Rough figures, taken from calculations and perturbed at random.

In this work, the migration barrier Em in the [0 1 1] direction for diffusion of Ti-site Pt via Ti vacancies in C54 titanium disilicide at the approximate r²SCAN level is 4.15 eV.
For reference, the approximate r²SCAN migration barrier Em in the [0 1 0] direction for H_i migration in orthorhombic nickel monosilicide is about 0.70 eV.
For reference, the approximate r²SCAN migration energy for two-dimensional diffusion in the (0 0 1) plane for Ag_i migration in hexagonal boron nitride (1+ charge state) is about 0.3 eV.
We report the approximate r²SCAN ΔEm for 3D migration for Be migration by the interstitial mechanism in Ge (Fd-3m, diamond-cubic, charge +2) as about 0.39 eV.
For the ΔEm for 3D migration of Cr_i migration in anatase titanium(IV) oxide (3+ charge state, unpaired electrons: 3), approximate HSE06 yields about 1.20 eV.
At the approximate HSE06 level, the migration barrier Em in the [1 0 1] direction for Ga_i migration in monoclinic zirconium(IV) oxide (1+ charge state) is about 2.6 eV.
Approximate r²SCAN | S_i migration in rhombohedral lithium metatantalate (2+ charge state) | ΔEm for 3D migration | 1.05 eV
Approximate HSE06 predicts the ΔEm for 3D migration for Mn_i migration in ZnTe (zinc telluride) (2+ charge state, unpaired electrons: 5) to be about 0.32 eV.
For Na_i migration in bixbyite yttrium sesquioxide (1+ charge state), the ΔEm for 3D migration at the approximate HSE06 level of theory is 1.72 eV.
In the approximate r²SCAN description of Sb migration by the interstitial mechanism in SnO2 (P42/mnm, rutile, charge +5) (remark: In r2SCAN a form with the displaced host atom further from the guest, or the host further rearranged, lies up to 0.4 eV below the lowest compact form), the migration barrier Em in the [0 0 1] direction is 1.67 eV.
The value we adopt for the approximate r²SCAN migration energy for two-dimensional diffusion in the (0 0 1) plane of Pt_i migration in rhombohedral yttrium oxide fluoride (neutral charge state) is 1.74 eV.
